Sn6MnIn [Pm-3] / ML-DFT (r2SCAN) / plasma frequency: 4.17 eV
Ga4AuZn5 [P4/mmm] / ML-DFT (r2SCAN) / plasma frequency: 9.05 eV
Ta9InGaSi11C2 [Pm] / ML-DFT (r2SCAN) / plasma frequency: 2.85 eV
La4GeTeS2 [P2/m] / ML-r²SCAN+rVV10 / plasma frequency: 3.20 eV
Pt5TlAs [P4/mmm] / ML-DFT (r2SCAN) / plasma frequency: 3.02 eV
Hf5CuP3 [P63/mcm] / ML-DFT (r2SCAN) / plasma frequency: 3.11 eV
MgCd3Ga2Pt6 [P4/mmm] / ML-DFT (r2SCAN) / plasma frequency: 6.66 eV
Mn3CoIr12 [P4/mmm] / ML-DFT (r2SCAN) / plasma frequency: 4.64 eV